Estimated by a model fitted to DFT

| Compound | Functional | Remark | Ideal work of separation [J m-2] |
|---|---|---|---|
| cubic ScAl3(100)/hexagonal MoN(10-10) interface | ML-predicted r2SCAN+rVV10 | - | 3.43 |
| α-Ta(100)/CsCl-type TlCl(100) interface | ML-predicted r2SCAN+rVV10 | this method failed a lab check: work of separation | 1.23 |
| orthorhombic LaYO3(110)/orthorhombic Ag2SeO4(001) interface | ML-predicted r2SCAN+rVV10 | - | 1.32 |
| LaAlO3(10−10) covered by Ir(111) | ML-predicted r2SCAN+rVV10 | this method failed a lab check: a work of adhesion's change between two substrates | 1.27 |
| B27-TiB(210)/cubic SrSe(100) interface | ML-predicted r2SCAN+rVV10 | this method failed a lab check: work of separation | 1.29 |
| Ta(110) on TiSi2(111) (C54 structure) | ML-predicted r2SCAN+rVV10 | this method has passed no lab check, and failed one on pairs that react | 4.04 |
| HfN(001) covered by Tl(0001) | ML-predicted r2SCAN+rVV10 | this method has passed no lab check, and failed one on pairs that react | 1.44 |
| FeB-type ZrGe(110)/antiperovskite K3OI(100) interface | ML-predicted r2SCAN+rVV10 | this method failed a lab check: work of separation | 1.72 |